Formula	Symmetry	Theory	Remark	Result
SrIrSb	P213	ML-r²SCAN	-	electron-phonon resistivity at 300 K 45.1 μΩ cm
amorphous SiO2/HfO2 with a mixed-oxide dipole layer (50% Ca, 50% Ba)	-	ML-r²SCAN	a learned potential made the glass; this method failed a lab check; the HfO2 is largely crystalline	change in threshold voltage -1.165 V